Machine-learning estimates, not calculations

According to ML-predicted r2SCAN+rVV10, a film of Fm-3m GeTe(100) on Pnma Sr2Ge(001) has an interfacial work of separation of 1.16 J m-2.